Output of a DFT surrogate for known or invented materials (not simulated directly).

Calculations on AlInAs2 (112) [zincblende (110)] with an YPt3 (111) overlayer with ML-r²SCAN+rVV10 (remark: this method failed a lab check) yield a W_sep of 2.3 J/m2.
With ML-r²SCAN+rVV10, we obtain for Si (100) with a Ti5Si4 (001) overlayer (remark: this method failed a lab check) a W_sep of 2.8 J/m2.
With ML-r²SCAN+rVV10, we obtain for BiOI (001) with a WC (10-10) overlayer (remark: this method failed a lab check) a W_sep of 0.3 J/m2.
Calculations on TeO3 (10-11) with a monoclinic MoO2 (100) overlayer with ML-r²SCAN+rVV10 (remark: this method failed a lab check) yield a W_sep of 3.2 J/m2.
With ML-r²SCAN+rVV10, we obtain for NaMgF3 (010) with a BaHfN2 (001) overlayer (remark: this method failed a lab check) a W_sep of 1.5 J/m2.
With ML-r²SCAN+rVV10, we obtain for P-1 HfZrO4(001) [baddeleyite (001)] on P4/nmm NaMgAs(001) (remark: this method failed a lab check) a W_sep of 0.6 J/m2.
With ML-r²SCAN+rVV10, we obtain for Sc3InN (100) with a Ta (100) overlayer (remark: this method failed a lab check) a W_sep of 3.2 J/m2.
With ML-r²SCAN+rVV10, we obtain for P4/mbm Mo3B2(100) on Fm-3m ZrN(100) (remark: this method failed a lab check) a W_sep of 3.5 J/m2.